compound  symmetry  case  theory  remark  result
orthorhombic Bi1 Pu2 S6  #71  -  ML-DFT-r2SCAN  -  ρ$_{calc}$ 7.01 g/cc
monoclinic ferrous molybdate(010) slab  #13  -  ML-r2SCAN+U  -  predicted surface gap 1.13 eV
monoclinic Co1 Ga2 O6 Pt1  #9  -  ML-r2SCAN+U shifted to the HSE06 gap  -  static electronic birefringence 0.096
tetragonal Ca2 Hf2 Zr1  #139  -  ML-DFT-r2SCAN  -  wavelength at the reflectance minimum 453 nm
Bi2HfS5  Cmcm  -  ML-DFT-r2SCAN  -  predicted minimum vertical gap between the valence and conduction bands 1.61 eV
monoclinic Nb2 O8 Zn1 Zr1  #3  nitrogen-for-oxygen substitution  ML-DD-RSH-CAM  further charges may be stable  E$_c$ − ε(-/0) 3.19 eV
orthorhombic Au1 Nb1 Ti1 Zn1  #47  -  ML-DFT-r2SCAN  -  Fermi-level density of states g(E$_F$) in the presence of SOC 0.72 per eV per atom
GeF2  Pnnm  -  ML-DFT-HSE06  -  predicted minimum vertical gap between the valence and conduction bands 5.38 eV
C7H14N4O5Mo  P1  -  ML-DFT-r2SCAN  -  r2SCAN gap without SOC 3.69 eV
tetragonal P4 W5  #87  -  ML-DFT-r2SCAN  -  figure of merit ρλ along the optimal transport axis 10.6 ×10⁻¹⁶ Ω m²
tetragonal Co1 Sc4 Si1  #97  -  ML-DFT-r2SCAN  -  cohesive energy per atom 4.66 eV per atom
tetragonal Ga2 Lu1 N4 Sm1(001) slab  #123  from the bulk band edges  ML-DFT-r2SCAN  4f levels left out  CBM depth below vacuum 2.86 eV